A fitted model's guesses for real and hypothetical materials:

1. triclinic NiInW2O8 in #1: ML-r2SCAN+U longitudinal wave velocity 5.67 km s⁻¹
2. Mg6PdPt5 in Cmmm: ML-r²SCAN longitudinal wave velocity 4.43 km s⁻¹
3. CaRh6Zn3Ge in P-6m2: ML-r²SCAN longitudinal wave velocity 5.11 km s⁻¹
4. Sc8CoSe3S4 in Cmmm: ML-r²SCAN longitudinal wave velocity 6.25 km s⁻¹
5. monoclinic Hf4ZnCuB2 in #6: ML-r²SCAN longitudinal wave velocity 4.76 km s⁻¹
6. Zn3CdIn2GeSb10 in R-3m: ML-r2SCAN+rVV10 longitudinal wave velocity 3.56 km s⁻¹
7. orthorhombic Ni5Mn2O8 in #71: ML-r2SCAN+U longitudinal wave velocity 7.00 km s⁻¹
8. hexagonal RhNbCu6 in #187: ML-r²SCAN longitudinal wave velocity 5.21 km s⁻¹
9. CrMnIrBa in F-43m: ML-r²SCAN longitudinal wave velocity 3.50 km s⁻¹
10. cubic MoRuRhAl in #216: ML-r²SCAN longitudinal wave velocity 6.39 km s⁻¹
11. hexagonal RaIn2P2 in #194: ML-r2SCAN+rVV10 longitudinal wave velocity 4.10 km s⁻¹
12. BaZnN2 in Cmce: ML-r²SCAN longitudinal wave velocity 4.67 km s⁻¹